# Output of a DFT surrogate for known or invented materials

* CdGa2SnSb4 (#82): ML-r2SCANh static permittivity 17.0
* Ba3CaY2Sb2O12 (R3): ML-r2SCAN meta-GGA static permittivity 20.5
* Gd4N2S3 (#31): ML-r2SCAN meta-GGA static permittivity 17.7
* Tl6CrO6 (#148): ML-r2SCAN meta-GGA static permittivity 25.7
* Ba6SrPdSn8O24 (#25): ML-r2SCAN meta-GGA static permittivity 21.7
* Y2(ThN2)3 (#167): ML-r2SCAN meta-GGA static permittivity 46.4
* SrP4O9 (#121): ML-PBEsol+U static permittivity 6.05
* SrGeSO6 (#163): ML-r2SCAN meta-GGA static permittivity 9.3
* SrAcGaSiO6 (#11): ML-PBE0 static permittivity 19.7
* Sn2GeMo3O12 (#35): ML-r2SCAN+U and HSE06 static permittivity 17.4
* Li2Cd(PO4)F (#62): ML-r2SCAN meta-GGA static permittivity 7.8
* Bi2ZnS4 (#227): ML-r2SCANh static permittivity 35.5